Estimated by a model fitted to DFT

At the ML-r2SCAN+rVV10 level, face-centered cubic Pb(100) covered by hexagonal Cr2AlC(0001) shows a work of interfacial separation of 2.66 J m⁻².

According to ML-r2SCAN+rVV10, Pt3Sn(111) on PbWO4(001) (scheelite structure) (remark: this method failed a lab check: a work of adhesion's change between two substrates) has a work of separation (WoS) of 0.71 J m⁻².